Rough figures, taken from calculations and perturbed at random

At the approximate HSE06 level, a complex of C on the B sublattice and substitutional C on the N site at nearest-neighbour separation in cubic BN shows a complex binding energy, C_B(+1) + C_N(0) → C_B–C_N(+1) of 1.07 eV.